Estimated by a model fitted to DFT

estimated r²SCAN+rVV10 run on orthorhombic Nb3B4(001) deposited on tetragonal Ni2B(101) finished: work of separation per unit area = 5.09 J/m2
estimated r²SCAN+rVV10 run on hexagonal Re(0001) deposited on rhombohedral NaHoS2(0001) (remark: this method failed a lab check: work of separation) finished: work of separation per unit area = 0.5 J/m2
estimated r²SCAN+rVV10 run on MgCu2-type ZrW2(100) deposited on cubic AlP(110) (remark: this method failed a lab check: work of separation) finished: work of separation per unit area = 2.86 J/m2
estimated r²SCAN+rVV10 run on orthorhombic AuSn4(010) deposited on orthorhombic Ta5B6(010) finished: work of separation per unit area = 2.18 J/m2
estimated r²SCAN+rVV10 run on orthorhombic AuSn4(010) deposited on hexagonal MoP(10-10) finished: work of separation per unit area = 1.31 J/m2
estimated r²SCAN+rVV10 run on Cu(001) deposited on InTaO4(010) (wolframite structure) (remark: this method failed a lab check: a work of adhesion's change between two substrates) finished: interface separation energy = 1.47 J/m2
estimated r²SCAN+rVV10 run on D0a Cu3Al(001) deposited on tetragonal CoSn2(100) finished: work of separation per unit area = 2.08 J/m2
estimated r²SCAN+rVV10 run on tetragonal BaSrTi2O6(100) [perovskite (110)] deposited on cubic SiGe(110) finished: work of separation per unit area = 1.6 J/m2